interface between Bi (0001) and polar orthorhombic hafnia-structured ZrO2 (210) | ML-r2SCAN+rVV10 (remark: this method failed a lab check) | reversible work per unit area to separate the interface into two free surfaces 0.5 J m⁻²
Mo-Hf metallic glass (12 at.% Hf, balance Mo) | ML-r²SCAN (remark: a learned potential made the glass) | energy of formation ΔE_f 0.3 eV per atom
RhGa/AlN (0001) Schottky junction | ML-r²SCAN | γ_int 2.2 J m⁻²
Ba3Sc4O9 (space group R-3m), N on O's site | ML-r2SCAN with HSE06 band edges (remark: further charges may be stable) | donor level (1+/0) above E_v 1.5 eV
amorphous Si12Sb9Ge2S77 | ML-HSE (remark: a learned potential made the glass) | predicted band gap excluding tail states 2.8 eV
CaAgO2 (space group Cmcm) | ML-r²SCAN | predicted E_g 0.0 eV
GaTe monolayer/PdBi2 | ML-r2SCAN+rVV10 with HSE06 band edges (remark: this method failed a lab check) | n-type SBH 0.4 eV
Be3SiSn2As6 (space group P1), Sn on Be's site | ML-r2SCAN with HSE06 band edges (remark: further charges may be stable) | donor level (1+/0) above E_v 1.3 eV
Ca2TiMoO6 (calcium titanium molybdenum oxide) (space group P2_1/c, monoclinic) | ML-r2SCAN+U | G 95 GPa
PdGa/β-Ga2O3 (-201) Schottky junction | ML-r²SCAN | γ_int 1.4 J m⁻²
Nd10S19 (neodymium sulfide) (space group P4_2/n, tetragonal), F replacing S | ML-DD-RSH-CAM (remark: further charges may be stable; 4f levels left out) | donor level (1+/0) above E_v 1.3 eV
SrCaPdO3 (strontium calcium palladium oxide) (space group C2/m, monoclinic), neutral Ca vacancy, Ca-rich | ML-r²SCAN | energy of formation 7.2 eV